Machine-learning estimates, not calculations

surrogate HSE06 predicts that the K_i-V_Si complex in low quartz (silica) (remark: shallow levels aren't counted) has a transition level above valence band (0/-1) of 3.03 eV.
ML-HSE06 gives the Ga_Si-Al_Si complex in diamond cubic silicon (Fd-3m) (remark: shallow levels aren't counted) a transition level above valence band (-1/-2) of 0.85 eV.